crystal	symmetry	system	theory	remark	result
K2LiP	Cmcm	single Li ↔ P site swap, charge: 0	ML-r2SCAN+rVV10	-	energy to exchange two nearby atoms 2.05 eV
Tl4InPb7I16Br3	R3c	-	ML-DFT (r2SCAN)	-	electronic permittivity by r2SCAN 5.78
Bi12GeO20	I23	neutral O vacancy, O-rich	ML-DFT (r2SCAN)	-	formation energy 3.15 eV
glassy W0.76Si0.15Sn0.09O2.76	-	-	ML-r2SCAN+rVV10	a learned potential made the glass	density 5.06 g/cm³